At the ML-r²SCAN+rVV10 level, the CrB-type NbB(010)–Au(111) interface (remark: this method failed a lab check) shows a contact angle θ of 0 deg.

At the ML-r²SCAN+rVV10 level, the ZrO2(100) (polar orthorhombic hafnia type)–Ti(0001) interface (remark: this method failed a lab check) shows a contact angle θ of 73 deg.

At the ML-r²SCAN+rVV10 level, the rock salt-type NaF(001)–CoAl(110) interface (remark: this method failed a lab check) shows a contact angle θ of 151 deg.

According to ML-r²SCAN+rVV10, the rock salt-type KCl(001)–Y(0001) interface (remark: this method failed a lab check) has a contact angle θ of 130 deg.

At the ML-r²SCAN+rVV10 level, the orthorhombic perovskite-type CaSnO3(001)–Li(110) interface (remark: this method failed a lab check) shows a contact angle θ of 0 deg.

At the ML-r²SCAN+rVV10 level, the Ti-terminated 211 MAX-type Ti2SC(0001)–Sn(100) interface (remark: this method failed a lab check) shows a contact angle θ of 0 deg.

According to ML-r²SCAN+rVV10, the matlockite-type LaOBr(001)–Ag(001) interface (remark: this method failed a lab check) has a contact angle θ of 135 deg.

According to ML-r²SCAN+rVV10, the Mo-terminated cubic perovskite-type SrMoO3(001)–CuPd(110) interface (remark: this method failed a lab check) has a contact angle θ of 89 deg.

At the ML-r²SCAN+rVV10 level, Cr(110) on HfSiO4(101) (zircon structure) (remark: this method failed a lab check) shows a contact angle θ of 118 deg.

At the ML-r²SCAN+rVV10 level, the ilmenite-type ZnTiO3(0001)–Cu(001) interface (remark: this method failed a lab check) shows a contact angle θ of 115 deg.

According to ML-r²SCAN+rVV10, the ilmenite-type MgTiO3(0001)–Sb(0001) interface (remark: this method failed a lab check) has a contact angle θ of 76 deg.

According to ML-r²SCAN+rVV10, the rutile-type IrO2(100)–Ni(111) interface (remark: this method failed a lab check) has a contact angle θ of 75 deg.

At the ML-r²SCAN+rVV10 level, the lithium niobate-type LiTaO3(10−10)–Mg(0001) interface (remark: this method failed a lab check) shows a contact angle θ of 62 deg.

According to ML-r²SCAN+rVV10, the Si3N4(10−10) (β-silicon nitride type)–Ta(110) interface (remark: this method failed a lab check) has a contact angle θ of 74 deg.

At the ML-r²SCAN+rVV10 level, the B-terminated CuAl2-type Mo2B(001)–Ta(110) interface (remark: this method failed a lab check) shows a contact angle θ of 24 deg.

According to ML-r²SCAN+rVV10, CuAu(101) on PbF2(110) (fluorite structure) (remark: this method failed a lab check) has a contact angle θ of 128 deg.